# Approximate values from a learned model for known or invented materials (not calculations)

Within ML-r2SCAN+rVV10 with HSE06 band edges, the 1L-WSSe (Se side down)/PdTe₂ interface (remark: this method failed a lab check) is found to have a Φ_Bn of 1.37 eV.
monolayer Sb2Te3 on Ni(111) was studied in ML-r2SCAN+rVV10 with HSE06 band edges (remark: this method failed a lab check), where its Φ_Bn equals -0.26 eV.